Machine-learning estimates, not calculations

{"formula": "ZB gallium(III) arsenide", "case": "Ge_Ga–Ga_As pair", "xc": "ML-HSE", "binding energy of the complex (Fermi energy at the valence band edge, positive = bound) [eV]": 0.32}
{"formula": "hafnium dioxide (HfO2)", "sg": "Pca21", "case": "Fe_i–S_O pair", "xc": "ML-HSE", "remark": "shallow levels aren't counted", "(5+/4+) CTL above the VBM [eV]": 1.31}
{"formula": "SiC", "sg": "P63mc", "case": "Fe migration by the vacancy mechanism, 4H, on Si's site, paired with a vacancy of Si, charge +2", "xc": "estimated HSE", "migration barrier [eV]": 5.87}
{"formula": "hexagonal lanthanum(III) oxide", "sg": "P-3m1", "case": "Fe_i–S_O pair", "xc": "surrogate HSE", "binding energy of the complex (S_O⁰ + Fe_i⁰ -> (S_O–Fe_i)⁰, positive = bound) [eV]": 0.45}
{"formula": "bixbyite yttrium(III) oxide", "case": "Cd diffusing interstitially, neutral", "xc": "ML-predicted HSE", "migration barrier [eV]": 0.74}
{"formula": "tetragonal rutile stannic oxide", "case": "F_O–C_Sn pair", "xc": "ML-estimated HSE", "binding energy of the complex (C_Sn⁺ + F_O⁺ -> (C_Sn–F_O)²⁺, positive = bound) [eV]": 0.7}
{"formula": "wurtzite aluminum nitride", "sg": "P63mc", "case": "N_i–Na_Al pair", "xc": "surrogate HSE", "remark": "shallow levels aren't counted", "(+/0) CTL above the VBM [eV]": 1.28}
{"formula": "GeO2", "sg": "P3121", "case": "N migration by the interstitial mechanism, α-quartz, charge -3", "xc": "surrogate HSE", "migration barrier [eV]": 1.65}